Properties predicted by machine learning.

We ran ML-r2SCAN on Mn2AsTe (space group I-42d) and found that its energy by which FM order is favored over the best competing order is 47 meV per magnetic atom.

When MgRu2Al10 (space group Cmcm) is calculated with ML-r2SCAN, the Im ε_inter at ħω = 1 eV is 33.6.

When Li3PdGa3O8 (space group R-3m, rhombohedral) is calculated with ML-r2SCAN, the predicted E_g^dir is 2.58 eV.

When Mg5Sc4Ge9Te3 (space group P4mm, tetragonal) is calculated with ML-r2SCAN, the Debye temperature θ_D is 324 K.

We ran ML-r2SCAN on Pd8Ni7 (space group Pm-3m, cubic) and found that its elastic modulus (E) is 184 GPa.

When ZnGe3Se4 (space group Pm, monoclinic) is calculated with ML-r2SCAN+rVV10, the elastic modulus c12 is 27 GPa.

We ran ML-r2SCAN+U on BiTmO3 (space group C2/c, monoclinic) and found that its energy of formation including the spin-orbit interaction is -2.57 eV atom⁻¹.

When Th2Nb12Sn3Te7C6 (space group P-6m2) is calculated with ML-r2SCAN, the Im ε_inter at ħω = 0.75 eV is 35.8.

We ran ML-r2SCAN with spin–orbit coupling on CsIn4As3Se2 (space group C2/c) and found that its spin-splitting strength α in the conduction band is 0.0000 eV Å.

We ran ML-r2SCAN on Y35Hf5In7Rh17 (space group P1) and found that its Im ε_inter at ħω = 1.5 eV is 22.7.

We ran ML-r2SCAN on Y2SnAg (space group P4/mmm, tetragonal) and found that its Im ε_inter at ħω = 5 eV is 7.13.

When SmPd6Se8 (space group R-3) is calculated with ML-r2SCAN, the Im ε_inter at ħω = 1 eV is 9.4.

When YRh5P2 (space group Immm, orthorhombic) is calculated with ML-r2SCAN, the lightness in the CIE L*a*b* color space is 79.7.

When the (012) face of ordered K2NaGaSb1.2As0.8 (space group P21/c, monoclinic) is calculated with ML-r2SCAN+rVV10, the predicted surface gap is 0.67 eV.

We ran ML-HSE06 on TlAlSnO4 (space group P4122, tetragonal) and found that its mass density is 6.92 g cm⁻³.

We ran ML-PBE0, of the electrons alone, at long wavelengths on ordered Ba0.25Ca1.75GaNbO6 (space group P-43m, cubic) and found that its index of refraction (n) is 2.03.

When RaNa2ScAgSnS6 (space group P-421m, tetragonal) is calculated with ML-r2SCAN shifted to the HSE06 gap, the real part of the refractive index for E ∥ c at 589 nm is 2.39.

We ran ML-r2SCAN on PaIrPdSe4O2 (space group P-31c, trigonal) and found that its mass-specific isochoric heat capacity at 298 K is 0.234 J g⁻¹ K⁻¹.

We ran ML-r2SCAN on CaY4BeO8 (space group Fd-3m, cubic) and found that its electronic band gap at the r2SCAN level without SOC is 4.19 eV.

We ran ML-r2SCAN+rVV10 with HSE06 band edges on a germanium atom occupying an oxygen lattice site in laurionite-type Ba(OH)I (at the defect's most favorable μ limit) (remark: further charges may be stable) and found that its defect formation energy of the +1 charge state for E_F at the valence band edge is 1.87 eV.

We ran ML-r2SCAN on Ba2Pt4In3Mg (space group P-4m2) and found that its bandgap calculated with spin–orbit coupling (SOC) is 0.00 eV.

When a neutral Ta vacancy in TaPd6Cu5 (space group Pmmm) is calculated with ML-r2SCAN, the M_tot(with vacancy) − M_tot(pristine) is 0.002 Bohr magnetons.

We ran ML-r2SCAN+rVV10 and r2SCAN on KNdGeS4 (space group P21) and found that its maximum k_t² is 3.38 %.

When BiFe7 (space group Fm-3m, cubic) is calculated with ML-r2SCAN, the v_t is 2.09 km/s.

When Te6P2Pd3Ru (space group C2, monoclinic) is calculated with ML-r2SCAN, the degree of spin polarisation at the Fermi energy is 8 %.

When Fm-3m ThO2(111) on Fm-3m LiCl(100), fit 2 is calculated with ML-r2SCAN+rVV10, the minimum distance across the interface d_min is 1.93 Å.

When K9MoIr6O21 (space group P21, monoclinic) is calculated with ML-r2SCAN+rVV10, the elastic modulus (E) is 83 GPa.

When In2CoNi22CO30 (space group P-1, triclinic) is calculated with ML-r2SCAN+U, the vib. free energy (600 K) is -36 meV/atom.

When Sr5Ga6 (space group Cmmm, orthorhombic) is calculated with ML-r2SCAN, the Im ε_inter at ħω = 3 eV is 8.7.

We ran ML-HSE06 with spin–orbit coupling on the InAs0.375P0.5625Sb0.0625/AlAs1−xSbx (x = 0.8125) interface, (001) orientation, at the in-plane lattice constant of InP and found that its predicted band gap of the second layer is 1.22 eV.

When SrMg2Ge2O7 (space group I4/mmm, tetragonal) is calculated with ML-r2SCAN, the polaronic binding energy of a hole is 323 meV.

We ran ML-r2SCAN on Ba2NiAu3In4 (space group P-4m2, tetragonal) and found that its ω_p,min is 2.95 eV.